Rough figures, taken from calculations and perturbed at random

Formula; System; Functional; Remark; Binding energy of the complex (Fermi level at the host's own trapped hole's level, > 0 is attractive) [eV]
m-HfO₂; complex formed by lanthanum on the hafnium site and magnesium on the hafnium site; approximate DFT-HSE06; "the host may rearrange around La_Hf–Mg_Hf(+2); the host may rearrange around La_Hf(+2); the host may rearrange around Mg_Hf(+2)"; 0.56